Neural-network predictions for materials that may not exist.

Pd3MgLa2As4 [P-4m2]
functional: ML-r2SCAN meta-GGA
ρλ product along the best axis: 21.0 ×10⁻¹⁶ Ω m²

Sc2Cu2In [Immm]
functional: ML-r2SCAN meta-GGA
ρλ product along the best axis: 9.8 ×10⁻¹⁶ Ω m²

CaNP3 [I4mm]
functional: ML-r2SCAN meta-GGA
ρλ product along the best axis: 29.1 ×10⁻¹⁶ Ω m²

Zn6AuNi2 [P-62m]
functional: ML-r2SCAN meta-GGA
ρλ product along the best axis: 9.0 ×10⁻¹⁶ Ω m²

MgCoRh2P [P4/mmm]
functional: ML-r2SCAN meta-GGA
ρλ product along the best axis: 23.0 ×10⁻¹⁶ Ω m²

Al3Rh2Cr [Cmcm]
functional: ML-r2SCAN meta-GGA
ρλ product along the best axis: 19.4 ×10⁻¹⁶ Ω m²

La15V4Zn2 [P21/c]
functional: ML-r2SCAN meta-GGA
ρλ product along the best axis: 34.8 ×10⁻¹⁶ Ω m²

In5CuZr2 [Pbam]
functional: ML-r2SCAN meta-GGA
ρλ product along the best axis: 17.0 ×10⁻¹⁶ Ω m²

Al2AuSc3 [P4/mmm]
functional: ML-r2SCAN meta-GGA
ρλ product along the best axis: 16.2 ×10⁻¹⁶ Ω m²

Ba2PdGa3Sn4 [P-4m2]
functional: ML-r2SCAN meta-GGA
ρλ product along the best axis: 16.8 ×10⁻¹⁶ Ω m²

PtIr5Hf2B2 [P4/mbm]
functional: ML-r2SCAN meta-GGA
ρλ product along the best axis: 12.1 ×10⁻¹⁶ Ω m²

Pr3La2S [Immm]
functional: ML-r2SCAN meta-GGA
ρλ product along the best axis: 17.4 ×10⁻¹⁶ Ω m²

Au4La3 [Cmcm]
functional: ML-r2SCAN meta-GGA
ρλ product along the best axis: 18.4 ×10⁻¹⁶ Ω m²

InPdTa [P63/mmc]
functional: ML-r2SCAN meta-GGA
ρλ product along the best axis: 7.8 ×10⁻¹⁶ Ω m²

ordered GdZn0.5Mg0.5 [P21/m]
functional: ML-r2SCAN meta-GGA
ρλ product along the best axis: 20.9 ×10⁻¹⁶ Ω m²

Sr3MgIn3 [C2/m]
functional: ML-r2SCAN meta-GGA
ρλ product along the best axis: 17.0 ×10⁻¹⁶ Ω m²

La2Ag5Ti5 [Pmmm]
functional: ML-r2SCAN meta-GGA
ρλ product along the best axis: 19.6 ×10⁻¹⁶ Ω m²

Te3Zn3Pt [C2/m]
functional: ML-r2SCAN meta-GGA
ρλ product along the best axis: 49.2 ×10⁻¹⁶ Ω m²

MoNb2Si2 [P4/mbm]
functional: ML-r2SCAN meta-GGA
ρλ product along the best axis: 13.3 ×10⁻¹⁶ Ω m²

AlBe2Ru2 [I4/mmm]
functional: ML-r2SCAN meta-GGA
ρλ product along the best axis: 6.60 ×10⁻¹⁶ Ω m²

Zn3Sm3Ge [Imm2]
functional: ML-r2SCAN meta-GGA
ρλ product along the best axis: 13.4 ×10⁻¹⁶ Ω m²

Zn3InPt4La2 [P-4m2]
functional: ML-r2SCAN meta-GGA
ρλ product along the best axis: 13.0 ×10⁻¹⁶ Ω m²

Rh3Co3Cr2 [P-6m2]
functional: ML-r2SCAN meta-GGA
ρλ product along the best axis: 10.1 ×10⁻¹⁶ Ω m²

LaCeF4 [I4/mmm]
functional: ML-r²SCAN+rVV10
ρλ product along the best axis: 45.1 ×10⁻¹⁶ Ω m²

Ir5HfSi [P4/mmm]
functional: ML-r2SCAN meta-GGA
ρλ product along the best axis: 9.4 ×10⁻¹⁶ Ω m²

Ni2Cu3Ho8Sb7 [Fmmm]
functional: ML-r2SCAN meta-GGA
ρλ product along the best axis: 41.1 ×10⁻¹⁶ Ω m²

Au2Os18La4Ca3 [P4/mmm]
functional: ML-r2SCAN meta-GGA
ρλ product along the best axis: 13.0 ×10⁻¹⁶ Ω m²

Sr2SnSi [P-1]
functional: ML-r2SCAN meta-GGA
ρλ product along the best axis: 37.1 ×10⁻¹⁶ Ω m²

CuZr3As4 [P4/mmm]
functional: ML-r2SCAN meta-GGA
ρλ product along the best axis: 16.5 ×10⁻¹⁶ Ω m²

SrScPt2Al [I-4m2]
functional: ML-r2SCAN meta-GGA
ρλ product along the best axis: 13.7 ×10⁻¹⁶ Ω m²

SnCo3Mn3Ge7 [Cmcm]
functional: ML-r2SCAN meta-GGA
ρλ product along the best axis: 16.4 ×10⁻¹⁶ Ω m²

Au2PdAl2Y4 [P4/nmm]
functional: ML-r2SCAN meta-GGA
ρλ product along the best axis: 15.7 ×10⁻¹⁶ Ω m²